Estimates, from a fitted model

Columns: ML-estimated formation energy [eV/at.]; ML-estimated thermal conductivity [W/(m K)]; ML-estimated point of fusion [K]; ML-estimated volume per atom [Å³ per atom]; ML-estimated highest optical phonon frequency [cm⁻¹]
Y4Cl6O: -2.53, 1.10, 1203, 23.7, 471
EuMnH2O3: -2.05, 2.41, 1081, 11.29, 2156
Sr2Be2Sb2O (P63/mmc): -1.31, 2.37, 1522, 21.7, 704
Na2Ag4MoO6: -1.15, 0.88, 877, 14.70, 769
Ni4S (#114): -0.18, 7.8, 1272, 11.54, 356
KAgTe (#62): -0.71, 0.81, 1070, 30.4, 147
Pt2FeSi (#225): -0.49, 11.5, 1413, 13.80, 267
LaRh: -0.71, 32.6, 1487, 23.2, 142
V5Ga3: -0.26, 6.0, 1597, 14.23, 336
ZrBr2.85Cl0.25: -1.67, 0.99, 821, 30.9, 299
As2Mn: -0.27, 4.77, 1105, 17.56, 282
RbRh3: 0.19, 21.4, 1296, 20.0, 253
La2H5: -0.65, 14.9, 1381, 12.88, 1224
LiFeF4 (P3121): -2.76, 3.57, 917, 11.25, 632
MnMo4: 0.02, 28.5, 2213, 14.91, 280
Cr0.2V0.8O2: -2.45, 2.84, 1551, 11.96, 922
CoRhF6: -1.92, 2.83, 859, 12.24, 577
Ag2MoS4: -0.35, 1.30, 863, 23.7, 489
BaYb2O4: -3.55, 2.78, 2384, 15.02, 596
Ba11Zn3Sb4Te12S8: -1.39, 0.480, 1240, 32.4, 319
As1.96Pb0.04Pd: -0.36, 6.7, 1147, 18.09, 265
GdIO: -2.96, 2.73, 1767, 24.6, 482
Ta4Ti3: -0.02, 12.3, 1944, 17.88, 258
HgGa2Cu: -0.07, 46.1, 524, 17.51, 212